# Approximate values from a learned model for materials that may not exist (not calculations)

ML-r2SCAN predicts that Y$_{4}$Al$_{2}$Ga$_{14}$Cu$_{21}$Ni$_{3}$ (P$\bar{3}$m1, No. 164) has a plasma energy ħω_p of 4.40 eV.
ML-HSE06 gives amorphous Ta68Al14Y12La6 oxynitride with 6% N (remark: a learned potential made the glass) an estimated band gap including tail states of 4.32 eV.
ML-r2SCAN gives amorphous Si$_{0.67}$La$_{0.33}$O$_{x}$N$_{y}$ (N/(N+O) = 0.4) (remark: a learned potential made the glass) an estimated band gap including tail states of 3.21 eV.
ML-r2SCAN+rVV10 predicts that AgMg(110) deposited on tetragonal zirconia-type ZrO$_{2}$(001) (remark: this method failed a lab check) has a separation work of 1.14 J m⁻².